Estimates from a network trained on simulations for known or invented materials

amorphous Al0.42Y0.36Lu0.22O1.5 by ML-DFT (r2SCAN) (remark: a learned potential made the glass) → static k value 13.5
KBeBAs2 in I-4m2, tetragonal, (001)-oriented surface by ML-DFT (PBEsol) → E_surf 0.38 J/m²
silver copper iodide (Ag4CuI5) in P4/n, tetragonal by ML-r2SCAN+rVV10 → estimated band-gap energy 1.62 eV
amorphous SiO2-Al2O3-GeO2 (15.6 mol% GeO2 and 11.7 mol% Al2O3, balance SiO2) by ML-r2SCAN+rVV10 (remark: a learned potential made the glass) → density 2.53 g/cm³
4H-SiC–a-Hf0.9Ta0.1O1.76N0.2 interface by ML-r2SCAN with hybrid band edges (remark: a learned potential made the glass; this method failed a lab check) → conduction-edge offset (barrier for electrons) 0.54 eV
SrTeSe2 in Pm, I on Se's site by ML-r2SCAN+rVV10 with HSE06 band edges (remark: further charges may be stable) → (1+/0) defect level above the top of the valence band 0.95 eV
amorphous Y0.52Si0.48O0.33N0.94 by ML-r2SCAN+rVV10 (remark: a learned potential made the glass) → tensile modulus 142 GPa
neodymium telluride (Nd2Te3) in Fddd, orthorhombic, (010)-oriented surface by ML-DFT (r2SCAN) (remark: 4f levels left out) → E_vac − E_VBM 5.18 eV
β-Al1.25Ga0.75O3/β-Al1.5Ga0.5O3 on β-Sc0.25Al1.75O3(001) by an ML model of a dielectric-dependent hybrid with spin–orbit coupling (remark: this method failed a lab check) → conduction band offset (β-Al1.5Ga0.5O3 relative to β-Al1.25Ga0.75O3) 0.20 eV
Ra7Th8MgHg8Pb16Au8 in Amm2, orthorhombic by ML-DFT (r2SCAN) → shear elastic modulus 23.6 GPa
CsAuSiS3 in C2/m, monoclinic, (31-1)-oriented surface by ML-DFT (r2SCAN) → E_vac − E_VBM 5.12 eV
amorphous Ge22Sb4Te69S5 by ML-r2SCAN+rVV10 (remark: a learned potential made the glass) → density 5.34 g/cm³